Estimates, from a fitted model

# ML-estimated Debye temperature [K]
YNbMnVZr [Im-3m] 270
MnV2 495
Na$_2$Tm$_2$CoO$_5$ 392
AgIr$_2$Te$_{0.12}$S$_{3.88}$ 214
La$_3$Cu$_4$Sn$_4$ 282
Bi$_3$Pt 138
MnCeGe$_3$ 270
CaIn$_3$ 199
BeGeP2 554
Y$_{0.98}$Ho$_{0.02}$Ni$_2$B$_2$C 498
Ta$_{0.31}$Hf$_{0.69}$ 150
Sr$_4$La$_2$Cu$_3$Mo$_2$O$_{16}$ 398
La$_6$CdSb$_{15}$ 211
YGa$_2$Co$_2$N 403
CrSnTe$_3$ 181
TiPdSeS$_2$ 244
Co$_8$GdPd$_4$ 344
Cd$_3$Te$_6$Ge$_2$ [P-31c] 153
SrAlPt 225
Li$_3$Ba$_2$SbO$_6$ 387
NdCdIn 239
TbCdSi 316
SrCoSi$_3$ 439
FeGe2S2 363